{"compound": "CaSnMo2F", "space_group": "P4/nmm, No. 129", "method": "ML-r2SCAN+rVV10", "remark": "without LO-TO splitting", "top optical phonon [cm⁻¹]": 338}
{"compound": "AgTaS3", "space_group": "Pm", "method": "ML-r2SCAN", "remark": "without LO-TO splitting", "top optical phonon [cm⁻¹]": 414}